A fitted model's guesses for known or invented materials:

We ran ML-r2SCAN+rVV10 shifted to the HSE06 gap on Rb2AgTaS4 in Fddd and found that its ideal solar cell efficiency η (thickness L = 0.5 μm, direct absorption) is 0.8 %. When HfZnCrSi4 in C2/c, no. 15 is calculated with ML-r2SCAN meta-GGA, the reflectance at a wavelength of 450 nm is 52.3 %. When Na3TaO4 (sodium orthotantalate) in C2/m, no. 12 is calculated with ML-r2SCAN with spin–orbit coupling, the conduction band spin splitting parameter αc is 0.0000 eV Å. We ran ML-r2SCAN meta-GGA on SrGa15Sn5Rh3 in P-3m1, no. 164 and found that its lowest bulk plasmon energy is 14.0 eV.